In place of calculations or measurements, all entries below give a machine-learned model's estimate of what the named method would yield. Some random noise has been added.

In the case of Si on Se's site next to interstitial Pt in 2H-WSe2 (P63/mmc), the pair binding energy for neutral defects (positive if bound) from ML-estimated DFT-HSE06 is about 2.5 eV.
The table lists the ML-estimated DFT-HSE06 defect binding energy (pair and separate parts all uncharged, positive means bound) for a complex of the Te monovacancy and one sodium atom adsorbed on the sheet at nearest-neighbour separation in monolayer molybdenum ditelluride as 1.75 eV.
In this work, the binding energy (positive if they attract) (between neutral defects) for a vacancy of O next to W on In's site in InGaZnO4 (P2/m, an ordered alloy) at the ML-estimated DFT-HSE06 level is -0.4 eV.
For a complex of substitutional vanadium and substitutional Hf in diamond (C), ML-estimated DFT-HSE06 gives the pair binding energy for neutral defects (> 0 is attractive) as 2.78 eV.
Checked the ML-estimated DFT-HSE06 Eb (neutral defects, isolated defects minus complex) for the S_i–Li_Mo pair in 2H-MoS2 (P6_3/mmc, no. 194) and got about 1.1 eV.
When interstitial H next to interstitial Zr in rhombohedral LaAlO3 (R-3c) is treated with ML-estimated DFT-HSE06, the binding energy of the complex (neutral pair from neutral constituents, energy cost of separating the pair) is about 1.9 eV.
Property: binding energy (positive if they attract) (between neutral defects); system: Cd on In's site next to interstitial Au in CuAu-I ordered InGaAs2 (P-4m2, an ordered alloy); ML-estimated DFT-HSE06 value: 0.9 eV.
When the (Naᵢ + Mg_Ge) complex in rutile germanium dioxide is treated with ML-estimated DFT-HSE06, the binding energy for neutral pair from neutral constituents (positive means attraction) is about 4.2 eV.
Note that the ML-estimated DFT-HSE06 binding energy (neutral pair from neutral constituents, isolated defects minus complex) for a lithium–molybdenum defect pair (Liᵢ–Moᵢ) in tungstenite (tungsten disulphide) (P6₃/mmc, hexagonal) is about 0.9 eV.
ML-estimated DFT-HSE06 binding energy (positive if they attract) (between neutral defects) for the complex formed by Na at an interstitial site and Ru on the Ga site (Na_i–Ru_Ga) in GaAs (gallium monoarsenide): 0.3 eV.
Modelling the aluminum–niobium complex (Al_{N}–Nb_{N}) in Si2N2O (Cmc21) with ML-estimated DFT-HSE06, one finds that the pair binding energy for neutral pair from neutral constituents (isolated defects minus complex) is about 0.6 eV.
For a Nb–Pt defect pair (Nbᵢ–Ptᵢ) in B4 ZnO, the binding energy (positive if they attract) (between neutral defects) at the ML-estimated DFT-HSE06 level of theory is 2.6 eV.
